Neural-network predictions for possibly hypothetical materials (not first-principles results).

ML-r²SCAN+rVV10 with HSE06 band edges gives tetragonal ThOSe(001) on an orthorhombic MgB$_{7}$(001) substrate a conduction offset (film less substrate) of -1.20 eV. ML-r²SCAN+rVV10 with HSE06 band edges gives orthorhombic Cs$_{2}$Se$_{3}$(010) on a chalcopyrite CaGeN$_{2}$(001) substrate a conduction offset (film less substrate) of -2.49 eV.